| formula | theory | remark | ΔE_form [eV atom⁻¹] |
|---|---|---|---|
| a-Fe46Co37P17 | ML-r²SCAN | a learned potential made the glass | -0.09 |
| melt-quenched amorphous S0.88Ge0.12 | ML-r²SCAN+rVV10 | a learned potential made the glass | -0.04 |